Estimates from a network trained on simulations for known or invented materials:

Task: estimate the ML-r²SCAN result for the (20-1) surface of Ni5As2 [C2/m].
Answer: γ_surf 1.22 J/m^2

Q: What does ML-r²SCAN give for Mn₃HgF₈(011̄) surface [P1̄]?
A: The γ_surf is 0.40 J/m^2.

Task: estimate the ML-r²SCAN result for CaSiP₂(120) surface [Pna2₁].
Answer: γ_surf 0.73 J/m^2

Q: What does ML-r2SCAN+rVV10 give for Mg₄TeSe₂S(101) surface [Pmm2]?
A: The γ_surf is 0.62 J/m^2.

Q: What does ML-r²SCAN give for Pt₃Ga(211) surface [Pm3̄n]?
A: The γ_surf is 1.63 J/m^2.

Task: estimate the ML-r²SCAN result for La₃GaC₂(202̄1) surface [P6₃/mmc].
Answer: γ_surf 0.66 J/m^2

Task: estimate the ML-r²SCAN result for Hf₇Rh₂B₁₁(0001) surface [P3̄m1].
Answer: γ_surf 1.61 J/m^2

Task: estimate the ML-PBEsol result for Ta₆O(110) surface [C2/m].
Answer: γ_surf 2.67 J/m^2

Task: estimate the ML-r²SCAN result for the (20-1) surface of Ti3Ga7 [C2/m].
Answer: γ_surf 1.25 J/m^2

Task: estimate the ML-PBEsol result for CeCu₂Sn₂N(110) surface [I4/mmm].
Answer: γ_surf 0.86 J/m^2

Task: estimate the ML-r2SCAN+rVV10 result for GeAu₄(231) surface [I4/m].
Answer: γ_surf 0.96 J/m^2

Task: estimate the ML-r²SCAN result for Ce₃Nb₄N₈(101̄0) surface [P6₃/mmc].
Answer: γ_surf 1.89 J/m^2

Q: What does ML-r²SCAN give for Th₂Ga₃CoNi₄Pd₄(001) surface [P4/nmm]?
A: The γ_surf is 1.52 J/m^2.

Q: What does ML-r2SCAN+rVV10 give for BaSr₂Mg₆N₆(0001) surface [P3̄1m]?
A: The γ_surf is 0.98 J/m^2.

Task: estimate the ML-r²SCAN result for the (001) surface of W42Tc6Si11 [Pmm2].
Answer: γ_surf 2.93 J/m^2

Task: estimate the ML-r²SCAN result for NbNi₂Ru(001) surface [P4/mmm].
Answer: γ_surf 2.78 J/m^2